Estimates, from a fitted model

ML-estimated linear thermal expansion coefficient [10⁻⁶/K]
FeSr₂N₂ = 14
Al₀.₉₄Y₀.₀₆N (No. 186) = 4.5
PdAg₄ = 16
YDy2 = 10
FeSeO₃ (No. 14) = 13
Ti₄HfC₅ = 8
Tb9Sc6CuS23 = 12
Si₀.₉₅Sn₀.₀₅ = 2.9
K₆Zn₀.₀₁Mg₀.₉₉O₄ = 25
GaErGe = 14
Ni2FeH6 = 17
NbBrO₂F₆ = 30
Y₂.₉₇Ca₀.₀₃GaO₆ = 10
Zr₀.₄Pt₀.₆PbO₃ = 9
SrC₂P₂ = 16
KTmSiS4 = 17